{"compound": "MgHPO3·6H2O", "space_group": "No. 146", "method": "ML-r2SCAN+rVV10", "estimated band gap [eV]": 6.1}